Within ML-r2SCAN with HSE06 band edges, V_Br in Ca2(BO3)Br (P321, #150) (remark: further charges may be stable) is found to have a transition level above valence band (0/-1) of 5.3 eV. Neutral V_La in La3Mg2O7 (Cmcm, #63) (La-rich limit) was studied in ML-r2SCAN+U, where its formation energy equals 11.4 eV. a ZrSi2O4(021) slab (Cmc21, #36) was studied in ML-r2SCAN+rVV10, where its ionization potential equals 5.2 eV. amorphous Si58Al22Ti20 oxynitride with 39% N was studied in ML-HSE (remark: a learned potential made the glass), where its estimated gap with tail states equals 3.0 eV. Within ML-r2SCAN+rVV10, HfTeS (P-3m1, #164) is found to have a bulk modulus of 31 GPa. Within ML-HSE, a Ti7Br16(102) slab (P21/c, #14) (from the bulk band edges) is found to have an ionization potential of 5.4 eV. Cl_S in ZrP2S7 (Fddd, #70) was studied in ML-HSE (remark: further charges may be stable), where its transition level above valence band (+1/0) equals 1.7 eV. monolayer PdS2 contacted by Nb2CS2 was studied in ML-r2SCAN+rVV10 with HSE06 band edges (remark: this method failed a lab check), where its electron barrier equals 1.5 eV. a TiMn4Al(110) slab (F-43m, #216) was studied in ML-r²SCAN, where its work function equals 4.1 eV. a LaIr5/3C-SiC (110) stack was studied in ML-r2SCAN with HSE06 band edges (remark: this method failed a lab check), where its electron barrier equals 0.5 eV. the largely disordered Sr3Ag–a-ZrO2 interface, with 2 interfacial O atoms per nm² was studied in ML-r²SCAN (remark: a learned potential made the glass), where its unrelaxed work of separation equals 3.3 J/m². Within ML-r²SCAN, GaW on amorphous ZrO2 (remark: a learned potential made the glass; this method failed a lab check) is found to have an effective work function of 4.0 eV. the Ge0.09375Si0.90625/AlP0.125As0.875 heterojunction, (001) orientation, at the in-plane lattice constant of Si0.25Ge0.75 was studied in ML-HSE06 + spin-orbit coupling (remark: this method failed a lab check), where its hole barrier from the first layer into the second equals 0.5 eV. Within ML-GW (G0W0 from r2SCAN), Li2Zr(BO3)2 (R-3m, #166) is found to have an estimated band gap of 6.9 eV. the amorphous SiO2/HfO2 interface modified by an oxide layer of 50 at.% Na and 50 at.% P on a cation basis was studied in ML-r²SCAN (remark: a learned potential made the glass; this method failed a lab check; the HfO2 is largely crystalline), where its threshold shift equals -1.00 V. Within ML-r2SCAN with HSE06's shift, glassy Nb21.2Si8.6O70.2 (remark: a learned potential made the glass; this method failed a lab check) is found to have an estimated Tauc gap of 4.3 eV. La2AgY (Pmn21, #31) was studied in ML-r²SCAN, where its formation energy equals -0.1 eV/atom. a ScH2/InGaP2 (001) stack was studied in ML-r²SCAN, where its interface energy equals -0.2 J/m². glassy BiBSe (atomic ratio Bi:B:Se = 55:9:36) was studied in ML-r2SCAN+rVV10 (remark: a learned potential made the glass), where its formation energy equals -0.2 eV/atom. Within ML-r²SCAN, ErPdGe (Imm2, #44) is found to have a plasma frequency of 3.1 eV. tetragonal Zr2Si (101) on a SiO2 (101) [P41212] substrate was studied in ML-r2SCAN+rVV10 (remark: this method failed a lab check), where its work of separation equals 2.7 J/m². Within ML-r²SCAN, SmTiO3Br (C2/m, #12) (calculated at 300 K) is found to have an isotopically pure lattice thermal conductivity of 2.6 W/(m K). Within ML-r²SCAN, a TaRhGe(001) slab (Pnma, #62) is found to have a work function of 4.4 eV. cubic ZnS (110) covered by cubic MgS (100), coincidence cell 2 was studied in ML-r2SCAN+rVV10 with HSE06 band edges, where its valence offset (film less substrate) equals -0.2 eV. Within ML-GGA-PBEsol, a Ni3In(105) slab (I4/mmm, #139) is found to have a work function of 4.6 eV. The (Fe_Cu + Cu_Fe) defect complex in Fe5CuAl6 (Cmmm, #65) (charge: 0) was studied in ML-r²SCAN, where its energy to exchange two nearby atoms equals 0.1 eV. Ba4Nb2O9 (P-3c1, #165) was studied in ML-r²SCAN, where its hole mass equals 7 m_e. monolayer h-BN on Nb(100) was studied in ML-r2SCAN+rVV10 with HSE06 band edges (remark: this method failed a lab check), where its electron barrier equals 1.6 eV. Within ML-r2SCAN+rVV10, ordered Sr0.5Ca0.5S (P63/mmc, #194) is found to have a hole mass of 0.9 m_e. Within ML-r²SCAN, Rb5Ti8O18 (Pm, #6) is found to have a bulk modulus of 69 GPa. Sr3Ca3Ni7P8Pd7 (P1, #1) was studied in ML-r²SCAN, where its plasma frequency equals 2.5 eV. ZrMn3Zn7Fe3 (I4/mmm, #139) was studied in ML-GGA-PBEsol, where its resistivity at 300 K equals 43 μΩ cm.